{"compound": "MgAsXeF9", "space_group": "#2", "method": "ML-r²SCAN", "electronic dielectric permittivity εel (r2SCAN meta-GGA)": 2.12}
{"compound": "Ca2UH8", "space_group": "#71", "method": "ML-HSE", "ε∞": 5.18}